Estimates, from a fitted model

Table. ML-estimated shear modulus [GPa].
Al$_{0.376}$Ti$_{4.26}$Er$_{0.7}$Si$_{2.664}$ (P6$_{3}$/mcm) 90
BaNd$_{2}$Al$_{2}$S$_{7}$ 30
KNa$_{2}$GaO$_{3}$ 25
MnF1.96H0.04 30
YN$_{2}$Cl$_{2}$ 15
Zn$_{0.5}$Mg$_{1.5}$Si$_{0.44}$Sn$_{0.55}$Bi$_{0.01}$ 38
HfMo$_{8}$ 110
SrLa2Al2O7 100